Surrogate-model predictions for known or invented materials.

Rh alloyed with Hf (T = 500 K) was studied in ML-r²SCAN, where its grain-boundary segregation free energy ΔG_seg equals -0.37 eV.
Within ML-r²SCAN, Au alloyed with K (T = 600 K) is found to have a grain-boundary segregation free energy ΔG_seg of -0.96 eV.
Al alloyed with B (T = 550 K) was studied in ML-r²SCAN, where its grain-boundary segregation free energy ΔG_seg equals -0.82 eV.
H in Mo at 550 K was studied in ML-r²SCAN, where its grain-boundary segregation free energy ΔG_seg equals -0.87 eV.